Estimates, from a fitted model

# ML-estimated enthalpy of formation ΔH_f [eV/atom]; ML-estimated bulk modulus B [GPa]; ML-estimated Debye temperature [kelvins]; ML-estimated coefficient of thermal conductivity [W m⁻¹ K⁻¹]
Gd₀.₉₆Nd₀.₀₄CoO₂.₉₆₈: -2.6 183 480 4.62
Sb₃Mo₄: -0.09 122 320 12.0
HoBrO: -3.3 46.6 230 3.44
AsF3: -2.2 9.1 190 1.29
Cr₃GaO₆ (space group #148): -2.4 227 660 7.3
Rb₂CdWBr₂Cl₆: -1.5 15.6 150 0.68
chlorine pentafluoride: -0.71 8.1 180 1.09
Pb₃C₂Br₈Cl₆: -0.64 15.6 120 0.461
Ag₂C₄O₃ (space group #19): -0.33 27.3 230 1.82
Ca5Nb5O16: -3.1 155 550 4.57
Nb₃Mg: 0.03 134 250 15.7
Mo0.03Ti0.97Si2: -0.58 151 700 47.7
RhS1.0013Se0.0417 (space group Pnma): -0.48 158 370 7.7
O₆Cl₆ (space group #14): -0.16 6.8 150 2.17
Cs₂YAgCl₆: -2.2 25.6 180 0.481
Ti0.94Si0.06N: -1.7 299 850 35.3
CsHoSe₂: -2.0 39.5 200 1.64
Mo₂O: -0.75 271 400 17.6
Ag₂IrI₄O₁₄: -0.40 40.5 210 0.97
P₂SeO₇: -1.8 33.9 360 3.11
YbNO₄ (space group #141): -1.7 81 350 3.40
Sr₂LaZn₃H₇: -0.51 52 380 2.65
RbHgI₃: -0.9 13.3 100 0.305
Ce₂CoN₃: -1.4 165 400 6.6